crystal & space group & case & functional & remark & result \\
\hline
Fr$_2$SnAs$_2$ & Ibam, no. 72 & - & ML-r2SCAN+rVV10 & - & formation energy -0.54 eV per atom \\
Pb$_2$MnSO$_6$ & Fm-3m, no. 225 & - & ML-r2SCAN+U & - & hole mass 1.63 m_e \\
monolayer PtTe2 on TiS2 & - & - & ML-r2SCAN+rVV10 with HSE06 band edges & this method failed a lab check & electron barrier 1.03 eV \\
Tb$_3$CuSnS$_7$ & P6$_3$, no. 173 & S-site N (N$_\text{S}$), in the growth regime where the defect forms most readily & ML-r2SCAN with HSE06 band edges & further charges may be stable & formation energy with Fermi level in mid gap 2.48 eV \\